Crystal  Space group  System  Functional  Remark  Result
CrP2 in contact with H-terminated diamond (001)  -  -  ML-r²SCAN with HSE06 band edges  this method failed a lab check  barrier height Φ_Bn 4.91 eV
SiSrTaON glass (19.2 at.% Si, 17.5 at.% Sr, 5 at.% Ta, 37.9 at.% O and 20.4 at.% N)  -  -  an ML model of a learned potential  -  dens. 4.27 g/cm³
CaAl2C2  P42/mnm  (001) surface  ML-r²SCAN  -  E_surf 1.42 J/m^2
SrMg2Ti2O7  P-1, No. 2  -  ML-r²SCAN  -  hole effective mass 3.6 m_e
LaRuGa3 (110) surface  Pm-3m, No. 221  -  ML-r²SCAN  -  work function Φ 3.74 eV
Rb2HgSb4S8  P-1  -  ML-r²SCAN+rVV10  -  estimated bandgap 1.86 eV
Pt2Pd5  R-3m, No. 166  -  ML-r²SCAN, from the Fermi surface  -  direction-averaged plasma frequency 6.37 eV
C9H7AgSi2  Fmmm, No. 69  B on the Si site  ML-r²SCAN+rVV10 with HSE06 band edges  further charges may be stable  (+/0) donor level above the valence band 0.14 eV
Ge0.875Sn0.125/Zn0.5625Cd0.4375S heterojunction on GaAs(110)  -  -  ML-HSE06 with spin–orbit coupling  this method failed a lab check  valence band step from Zn0.5625Cd0.4375S to Ge0.875Sn0.125 2.28 eV
tantalum gallium oxide glass (Ga/(Ta+Ga) = 0.47)  -  -  ML-r²SCAN  a learned potential made the glass  dielectric constant κ (static) 13.6
I4/mmm Gd2BiO2(103) on I4/mmm Pt2Si(100), fit 3  -  -  ML-r²SCAN+rVV10  this method failed a lab check  work of separation W_sep 1.74 J/m^2
amorphous Te90Hf10 oxide  -  -  ML-r²SCAN  a learned potential made the glass  dielectric constant κ (static) 21.6
LaLu3O6 (100) surface  C2/c, No. 15  -  ML-r²SCAN  -  IP 4.29 eV
ZnSiAs2 (110)/AgAlSe2 (101) stack  -  -  ML-r²SCAN+rVV10  this method failed a lab check  work of separation W_sep 0.67 J/m^2
HfSiS/ML BiOCl  -  -  ML-r²SCAN+rVV10 with HSE06 band edges  this method failed a lab check  barrier height Φ_Bn 0.08 eV
SrHf0.5Sn0.5O3/BaZr0.25Ti0.75O3 on KTaO3(001)  -  -  an ML model of a dielectric-dependent hybrid with spin–orbit coupling  this method failed a lab check  valence band step from BaZr0.25Ti0.75O3 to SrHf0.5Sn0.5O3 -0.71 eV
Ni5Ge3  I4/mcm  Ni and Ge on each other's sites, charge: 0  ML-r²SCAN  -  site-exchange energy for two neighboring atoms 1.39 eV
F-43m CdS(110) on I4/mcm KN3(112)  -  -  ML-r²SCAN+rVV10 with HSE06 band edges  -  valence band step from KN3 to CdS 0.62 eV
tin  I41/amd, No. 141  dilute Eu impurity  ML-r²SCAN  -  dissolution energy from the elemental solute -0.71 eV
TaB2 (10-11)/cubic C (111), coincidence cell 3  -  -  ML-r²SCAN+rVV10 with HSE06 band edges  this method failed a lab check  barrier height Φ_Bn 4.40 eV
In6Ga4O15  Pmc21, No. 26  -  ML-r²SCAN+rVV10, averaged at 300 K  -  average hole effective mass 7.6 m_e
Ba3Hf3CuBTeSe10  P-1, No. 2  Se monovacancy  ML-HSE  further charges may be stable  (0/−) acceptor level above the valence band 1.55 eV
LiMgVO4  Imma, No. 74  -  ML-r²SCAN+U  -  formation energy per atom -2.67 eV/atom
VCoSi in contact with 3C-SiC (001)  -  -  ML-r²SCAN with HSE06 band edges  this method failed a lab check  barrier height Φ_Bn 0.40 eV
SmHfNiBS5  P3m1  -  ML-r²SCAN+rVV10  -  incompressibility 74 GPa
Mo2N (001)/GaSb (110)  -  -  ML-r²SCAN+rVV10 with HSE06 band edges  this method failed a lab check  barrier height Φ_Bn 0.62 eV
CaYAuSe3  Cmcm, No. 63  Y diffusing interstitially, ion charge: 1, path: the easiest  ML-r²SCAN on a learned potential's paths  -  activation barrier for hopping 1.27 eV
dibarium nitride  R-3m, No. 166  -  ML-r²SCAN  -  estimated bandgap 0.00 eV
P63/mmc Sm(0001) on P63/mcm Zr5Al3C(0001)  -  -  ML-r²SCAN+rVV10  this method failed a lab check  work of separation W_sep 2.80 J/m^2
LiPd (10-10)/TiC (100) stack  -  -  ML-r²SCAN+rVV10  this method failed a lab check  work of separation W_sep 2.51 J/m^2
F3Si2N  Immm, No. 71  -  ML-r²SCAN  -  formation energy per atom -2.40 eV/atom
Ba4In2S2Se5  P4/mbm  S on Se's site  ML-r²SCAN+rVV10 with HSE06 band edges  further charges may be stable  (+/0) donor level above the valence band 0.21 eV